ML estimates:

Formula	Symmetry	Case	Functional	Diffusion energy barrier [eV]
Ta5Si3	I4/mcm	migration of the Ta vacancy, path: the easiest	ML-r2SCAN on a learned potential's paths	1.91
SrBi2O6	P-31m	migration of the Sr vacancy, ion charge: 2, path: the easiest	ML-r2SCAN on a learned potential's paths	2.48
Li8TaNb3P4O24	P21/m	migration of the Li vacancy, ion charge: 1, path: the easiest	ML-HSE06 on a learned potential's paths	0.93
ordered GaSb0.125As0.875	F-43m	migration of the Ga vacancy, ion charge: 3, path: the easiest	ML-HSE06 on a learned potential's paths	1.99
ordered Mg0.7Zn0.3F2	Pmn21	migration of the F vacancy, ion charge: -1, path: the easiest	ML-HSE06 on a learned potential's paths	0.55
Mn16Si17N34	F-43m	migration of the Mn vacancy, path: the easiest	ML-r2SCAN on a learned potential's paths	1.73
GaF3	R-3c	F migration by the interstitial mechanism, charge: -1, path: the easiest	ML-r2SCAN on a learned potential's paths	0.12
Ba2LaFe2ClO6	P-42m	migration of the Ba vacancy, ion charge: 2, path: the easiest	ML-r2SCAN+U on a learned potential's paths	2.44
Cu2MgGeO4	P2/c	migration of the Mg vacancy, ion charge: 2, path: the easiest	ML-HSE06 on a learned potential's paths	1.44
ZnTe	Pnma	migration of the Te vacancy, ion charge: -2, path: the easiest	ML-r2SCAN+rVV10 on a learned potential's paths	1.13
SrNi	P63/mmc	Ni migration by the vacancy mechanism, path: the easiest	ML-r2SCAN on a learned potential's paths	1.15
LuYMgSnO6	P21	migration of the Mg vacancy, ion charge: 2, path: the easiest	ML-r2SCAN on a learned potential's paths	2.78